| Crystal | Method | Remark | Result |
|---|---|---|---|
| GaP/In0.375Al0.625As0.5625P0.4375 on GaSb(110) | ML-HSE06 + spin-orbit coupling | this method failed a lab check | CBO (In0.375Al0.625As0.5625P0.4375 − GaP) 0.5 eV |
| AlAs0.75P0.25/Al0.6875Ga0.3125As0.6875P0.3125 on GaAs0.9375P0.0625(001) | ML-HSE06 + spin-orbit coupling | this method failed a lab check | CBO (Al0.6875Ga0.3125As0.6875P0.3125 − AlAs0.75P0.25) 0.1 eV |
| In0.6875Al0.3125As/AlAs0.3125Sb0.6875 heterojunction on a (001) InP substrate | ML-HSE06 + spin-orbit coupling | this method failed a lab check | CBO (AlAs0.3125Sb0.6875 − In0.6875Al0.3125As) 0.6 eV |
| In0.8125Al0.1875Sb/InAs on Hg0.625Zn0.375Te(001) | ML-HSE06 + spin-orbit coupling | this method failed a lab check | CBO (InAs − In0.8125Al0.1875Sb) -0.9 eV |